Estimates, from a fitted model

In what follows, the ML-estimated lattice parameter c of Fe2Te [I4/mcm] is taken as 6.74 ångströms.
Sample: Nd0.1Gd1.9Sn2O7 (Fd-3m). Known ML-estimated lattice constant a: 11.40 angstroms.
The reference value for the ML-estimated electron effective mass m_e* of BeZn2Te3 is 0.307 m₀.
The tabulated ML-estimated incompressibility of Fe3Cu7 is 70 GPa.
TiAl0.1Si0.9Co2 (Fm-3m) (room temperature) — ML-estimated lattice parameter a: 5.860 Å
Among its properties, Cd0.4Au1.6 has an ML-estimated Debye temperature of 250 K.
P21/c Ba3Ge2As4? ML-estimated forbidden gap is 0.89 eV.
CaLiSb? ML-estimated Debye temperature θ_D is 287 kelvins.